Neural-network predictions for real and hypothetical materials (not first-principles results):

We ran ML-r2SCAN+rVV10 on HgIn(11-20)/Ba3P2O8(0001) (remark: this method failed a lab check) and found that its work of separation is 0.44 J/m². We ran ML-r2SCAN+rVV10 on BeSiN2(010)/CaTe(100) (remark: this method failed a lab check) and found that its work of separation is 0.72 J/m². We ran ML-r2SCAN+rVV10 on InGaO3(11-20)/Pd7Se2(001) (remark: this method failed a lab check) and found that its work of separation is 1.49 J/m². We ran ML-r2SCAN+rVV10 on CoAl(110)/CdP2(100) (remark: this method failed a lab check) and found that its work of separation is 1.65 J/m². When Sr3BiN(100)/KCl(100) is calculated with ML-r2SCAN+rVV10 (remark: this method failed a lab check), the work of separation is 0.49 J/m². We ran ML-r2SCAN+rVV10 on P63/mmc PtSb(10-11) on R-3m Ba3Nb2O8(01-12) (remark: this method failed a lab check) and found that its work of separation is 0.83 J/m². We ran ML-r2SCAN+rVV10 on R-3m Ba2PCl(10-14) on R-3 Ba2BiSbO6(11-20) (remark: this method failed a lab check) and found that its work of separation is 0.93 J/m². We ran ML-r2SCAN+rVV10 on Li(111)/Na(100) (remark: this method failed a lab check) and found that its work of separation is 0.58 J/m². We ran ML-r2SCAN+rVV10 on Cu(100)/LaP(100) (remark: this method failed a lab check) and found that its work of separation is 1.86 J/m². We ran ML-r2SCAN+rVV10 on Pna21 BiInO3(110) on Fm-3m MgO(100) (remark: this method failed a lab check) and found that its work of separation is 0.67 J/m². We ran ML-r2SCAN+rVV10 on P6/mmm NbB2(10-11) on P63/mmc Ta4AlC3(0001) (remark: this method failed a lab check) and found that its work of separation is 4.47 J/m². When PtSe2(0001)/tetragonal GeO2(110), lattice match 4 is calculated with ML-r2SCAN+rVV10 (remark: this method failed a lab check), the work of separation is 0.35 J/m². When Ti2AlN(0001)/Sr2PdO3(001) is calculated with ML-r2SCAN+rVV10 (remark: this method failed a lab check), the work of separation is 2.65 J/m². When hexagonal NbN(10-10)/ZrTe(11-20) is calculated with ML-r2SCAN+rVV10 (remark: this method failed a lab check), the work of separation is 1.74 J/m². When LaOS(111)/WSi2(001), lattice match 3 is calculated with ML-r2SCAN+rVV10 (remark: this method failed a lab check), the work of separation is 1.48 J/m². When Li(100)/Sr2TiO4(001) is calculated with ML-r2SCAN+rVV10 (remark: this method failed a lab check), the work of separation is 1.13 J/m². When TaBO4(110)/FeSe2(001) is calculated with ML-r2SCAN+rVV10 (remark: this method failed a lab check), the work of separation is 0.74 J/m². When Nb3Au(110)/Sr2SnS4(100) is calculated with ML-r2SCAN+rVV10 (remark: this method failed a lab check), the work of separation is 2.86 J/m². We ran ML-r2SCAN+rVV10 on rhombohedral GeTe(11-20)/BaSrTi2O6(110) [perovskite (100)] (remark: this method failed a lab check) and found that its work of separation is 0.54 J/m². We ran ML-r2SCAN+rVV10 on AuSn(0001)/CaSO4(100) (remark: this method failed a lab check) and found that its work of separation is 0.32 J/m². We ran ML-r2SCAN+rVV10 on Fm-3m Ar(111) on C2/m MgV2O6(001) (remark: this method failed a lab check) and found that its work of separation is 0.13 J/m². We ran ML-r2SCAN+rVV10 on I4/mmm TiAl3(001) on P4/mmm TaRu(101) (remark: this method failed a lab check) and found that its work of separation is 4.31 J/m². We ran ML-r2SCAN+rVV10 on Mo2N(100)/VB(001), lattice match 4 (remark: this method failed a lab check) and found that its work of separation is 4.68 J/m². When Ni2B(101)/HgCdO2(100) is calculated with ML-r2SCAN+rVV10 (remark: this method failed a lab check), the work of separation is 2.07 J/m². When Fm-3m TbAs(100) on I41/amd ZrSiO4(100) is calculated with ML-r2SCAN+rVV10 (remark: this method failed a lab check), the work of separation is 0.96 J/m². When InGaAs2(100) [zincblende (110)]/WSe2(0001) is calculated with ML-r2SCAN+rVV10 (remark: this method failed a lab check), the work of separation is 0.27 J/m². When Cu(111)/GaF3(0001) is calculated with ML-r2SCAN+rVV10 (remark: this method failed a lab check), the work of separation is 1.01 J/m². We ran ML-r2SCAN+rVV10 on Ca2Ta2O7(110)/hexagonal MoS2(0001) (remark: this method failed a lab check) and found that its work of separation is 0.32 J/m². When Pmmn RuB2(001) on Fm-3m Pb(100) is calculated with ML-r2SCAN+rVV10 (remark: this method failed a lab check), the work of separation is 2.14 J/m². We ran ML-r2SCAN+rVV10 on Bi2TeO6(010)/t-HfO2(001) (remark: this method failed a lab check) and found that its work of separation is 2.22 J/m². When Cu(100)/Sb2S3(100), lattice match 2 is calculated with ML-r2SCAN+rVV10 (remark: this method failed a lab check), the work of separation is 1.17 J/m². When HoMg(110)/MgF2(101), lattice match 2 is calculated with ML-r2SCAN+rVV10 (remark: this method failed a lab check), the work of separation is 0.99 J/m².